# Estimates from a network trained on simulations for materials that may not exist

| compound | method | remark | VBM of LaScO3 relative to La0.5Bi0.5Al0.25Sc0.75O3 [eV] |
|---|---|---|---|
| interface of LaScO3 with La0.5Bi0.5Al0.25Sc0.75O3 (substrate: LaYO3(001)) | an ML model of a dielectric-dependent hybrid with spin–orbit coupling | this method failed a lab check | -0.5 |